| Compound | Space group | Method | Electron band mass [m_e] |
|---|---|---|---|
| hexagonal Sr$_{12}$Cl$_{5}$H$_{19}$ | P-62m, #189 | ML-r2SCAN meta-GGA | 1.55 |
| triclinic SnGa$_{8}$Cd$_{15}$Ag$_{8}$S$_{32}$ | P1, #1 | ML-r2SCAN meta-GGA | 0.224 |
| hexagonal Mg$_{13}$Se$_{7}$S$_{6}$ | P6$_{3}$, #173 | ML-r2SCAN+rVV10 | 0.269 |
| RaSrZn2B6O13 | P-1 | ML-r2SCAN meta-GGA | 0.56 |
| tetragonal Cu$_{2}$Cr$_{3}$Ra$_{2}$Ba$_{2}$F$_{24}$ | P4/mmm, #123 | ML-r2SCAN+U | 17.7 |
| N7H4FO5PZn2 | P21/c | ML-r2SCAN+rVV10 | 12.2 |
| Rb2OsCl5F | I4mm | ML-r2SCAN+rVV10 | 22.8 |
| CrVTeO6 | P42nm | ML-r2SCAN+U | 2.8 |